Rough figures, taken from calculations and perturbed at random

compound	space group	system	functional	remark	result
Hf0.5Zr0.5O2 in hafnia's polar orthorhombic form, with Hf and Zr in alternate (001) planes	-	nearest-neighbor pair of Y in place of one Hf atom and substitutional C on the O sublattice	approximate HSE06	-	binding energy for C_O(-1) + Y_Hf(-1) → C_O–Y_Hf(-2) 0.13 eV
wurtzite AlN	P63mc	1NN complex of Zr at a site normally held by Al with one B atom in place of a host Al atom	approximate HSE06	-	binding energy (positive if they attract) (between neutral defects) -0.12 eV
monoclinic HfO2	-	W on the Hf sublattice in the first coordination shell of the V_Hf defect	approximate HSE06	the host may rearrange around W_Hf–v_Hf(+1); W_Hf–v_Hf can rearrange into a lower defect; the host may rearrange around v_Hf(-1)	binding energy (attraction positive) for W_Hf(+2) + v_Hf(-1) → W_Hf–v_Hf(+1) 1.11 eV
monoclinic ZrO2	P21/c	Ga atom occupying a Zr site next to substitutional La on the Zr sublattice	approximate HSE06	the host may rearrange around Ga_Zr–La_Zr(+1); a lower state of Ga_Zr–La_Zr(+1) may be missing; the host may rearrange around Ga_Zr(+1)	stabilization energy of the pair in Ga_Zr(+1) + La_Zr(0) → Ga_Zr–La_Zr(+1) 2.13 eV
c-Si	-	1NN complex of Pt substituting for Si with Ge at a site normally held by Si	approximate HSE06	-	fixed-charge binding energy for Ge_Si(0) + Pt_Si(+1) → Ge_Si–Pt_Si(+1) 0.17 eV
zircon, ZrSiO4	-	nitrogen at an oxygen site paired with a missing oxygen atom	approximate HSE06	-	binding energy of the +3 complex -0.29 eV
bulk 2H-WS2	-	Mo_W substitution next to interstitial hydrogen	approximate HSE06	-	binding energy (positive if they attract) (Fermi level at the valence band's top) 0.04 eV
bixbyite In2O3	-	vacancy of O next to a vacancy of O	approximate HSE06	-	binding energy (positive if they attract) (Fermi level at the host's own trapped hole's level) -0.91 eV
β-Ga2O3	C2/m	nearest-neighbor pair of the O vacancy and Mg at a Ga site	approximate HSE06	-	binding energy of the -1 complex 0.41 eV
bixbyite Y2O3	-	nearest-neighbor pair of F on the O site and a F_O substitution	approximate HSE06	-	binding energy (positive if they attract) (F_O(0) + F_O(0) → F_O–F_O(0)) 0.8 eV
bixbyite Sc2O3	-	N on O's site next to N on O's site	approximate HSE06	-	pair binding energy at total charge +2 3.89 eV
alpha-Al2O3	R-3c	single F atom replacing O in the first coordination shell of substitutional Ca on the Al site	approximate HSE06	-	binding energy in the neutral charge state 7.92 eV
4H-SiC	P63mc	complex of an O atom occupying a C site and interstitial N	approximate HSE06	O_C–N_i(+1) can rearrange into a lower defect; O_C–N_i can rearrange into a lower defect; N_i can rearrange into a lower defect	complex binding energy with E_F at the valence band's top -0.07 eV
crystalline InGaZnO4, with Ga and Zn ordered in rows	-	F_i-H_i pair	approximate HSE06	F_i can rearrange into a lower defect	neutral binding energy 3.14 eV
α-quartz SiO2	-	S on O's site next to a vacancy of Si	approximate HSE06	-	binding energy (positive if they attract) (S_O(0) + v_Si(0) → S_O–v_Si(0)) 6.49 eV
zinc-blende ZnS	-	complex of substitutional aluminum on the zinc sublattice and a Cl_S substitution	approximate HSE06	the host may rearrange around Al_Zn–Cl_S(0)	binding energy (attraction positive) for Al_Zn(+1) + Cl_S(+1) + 2 e⁻ → Al_Zn–Cl_S(0) 1.12 eV
HfSiO4	I41/amd	La_Hf-Y_Hf pair	approximate HSE06	a lower state of La_Hf–Y_Hf(+1) may be missing	reaction energy gain for La_Hf(+1) + Y_Hf(0) → La_Hf–Y_Hf(+1) 0.58 eV
diamond	-	As_C substitutional defect immediately neighbouring the P_C substitutional defect	approximate HSE06	-	binding energy (positive if they attract) (Fermi level at the valence band's top) -2.69 eV
zinc-blende GaSb	-	nearest-neighbor pair of a hydrogen atom at an interstitial site and a hydrogen interstitial	approximate HSE06	-	binding energy of the neutral pair 2.11 eV
2H-MoS2	-	C-on-S substitution and P occupying one S site side by side	approximate HSE06	-	complex binding energy for total charge -1 0.72 eV
beta-Si3N4	P63/m	complex of an O atom occupying a N site and the N vacancy	approximate HSE06	the host may rearrange around O_N(0)	fixed-charge binding energy (q = -1) 1.78 eV
wurtzite ZnO	P63mc	complex of Cu substituting for Zn and substitutional Li on the Zn sublattice	approximate HSE06	Li_Zn probably holds its hole too weakly here	fixed-charge binding energy (q = -1) -0.03 eV
zinc-blende SiGe	-	tin in place of one germanium atom beside phosphorus substituting for silicon, an ordered alloy	approximate HSE06	P_Si–Sn_Ge(+1) can rearrange into a lower defect; P_Si(+1) can rearrange into a lower defect; Sn_Ge(0) can rearrange into a lower defect	neutral-state association energy -0.82 eV
bulk 2H-WSe2	-	Ta atom occupying a W site paired with interstitial H	approximate HSE06	-	binding energy in the neutral charge state 1.67 eV
diamond-cubic Ge	Fd-3m	B atom occupying a Ge site next to Sn replacing a Ge atom	approximate HSE06	-	binding energy (positive if they attract) (B_Ge(-1) + Sn_Ge(0) → B_Ge–Sn_Ge(-1)) 0.1 eV
cubic BN	-	1NN complex of the N monovacancy with S substituting for N	approximate HSE06	S_N–v_N can rearrange into a lower defect; v_N can rearrange into a lower defect	energy lowering upon pairing, S_N(+1) + v_N(+1) → S_N–v_N(+2) 0.13 eV
wurtzite GaN	-	single Li atom replacing Ga paired with substitutional Sc on the Ga site at nearest-neighbour distance	approximate HSE06	-	binding energy (positive if they attract) (Fermi level at the conduction band's bottom) -0.3 eV
rock-salt MgO	-	single Ga atom replacing Mg adjacent to the V_O defect	approximate HSE06	-	complex binding energy for total charge 0 0.81 eV